Estimates, from a fitted model

# ML-estimated thermal conductivity [W/(m K)]; ML-estimated characteristic Debye temperature [kelvin]
AgO8Sm5 (I-43d, No. 220), 1.67 370
Cl4CsTe3Ti3, 0.90 180
BBi, 83 290
FeSiAg2Te4, 0.85 170
Cd2Sn, 37.8 180
GdNaO8W2, 2.93 330
Si0.43Ge0.57, 57 450
Li8SiS6, 2.79 450
As4PdSi3, 6.6 340
Sr3Lu2O6, 2.14 360
AgErTe2, 0.92 180
Cu3NbS3.98Se0.02, 3.94 290
Rb8Sb4Sn, 0.53 130
W4H8N2S13, 2.03 200
CsRh, 8.9 100
Cs0.95Rb0.05Cl, 0.75 170
CuPtSb, 18.1 230
RbTe2Tl3, 0.460 110
MnTi2O5, 3.70 580
GaAs0.9Bi0.1, 8.5 310
Ni4Si12Tb, 17.9 550
KBr0.08Cl0.92, 3.84 220
CsLi5S3, 2.51 370
GePbS2, 0.84 190